Surrogate-model predictions

According to ML-estimated r²SCAN+rVV10, Mo(110) on Ti-ended Ti2GaC(0001) (211 MAX structure) (remark: this method has passed no lab check, and failed one on pairs that react) has a work of interfacial separation per unit area of 5 J m-2.

According to ML-estimated r²SCAN+rVV10, P4/mbm Mo3B2(100) on P63/mmc Ho(10-10) has an interface separation energy of 4.1 J m-2.

According to ML-estimated r²SCAN+rVV10, cubic Nb₃Ge(110) deposited on hexagonal CdSe(112̄0) (remark: this method failed a lab check: work of separation) has an interface separation energy of 2 J m-2.

According to ML-estimated r²SCAN+rVV10, the interface between Ba(110) and C-terminated W₂C(110) (remark: this method has passed no lab check, and failed one on pairs that react) has a work of interfacial separation per unit area of 2.2 J m-2.

At the ML-estimated r²SCAN+rVV10 level, orthorhombic LaRh(010) deposited on hexagonal close-packed Os(0001) shows an interface separation energy of 3.1 J m-2.

At the ML-estimated r²SCAN+rVV10 level, tetragonal ZrSiS(001) deposited on CsCl-type YAg(100) shows an interface separation energy of 2.5 J m-2.

According to ML-estimated r²SCAN+rVV10, the interface between Re(0001) and OsO₂(110) (remark: this method has passed no lab check, and failed one on pairs that react) has a work of interfacial separation per unit area of 2.9 J m-2.

According to ML-estimated r²SCAN+rVV10, trigonal Sb₂Te(0001) deposited on cubic Nb₃Sn(111) has an interface separation energy of 2.3 J m-2.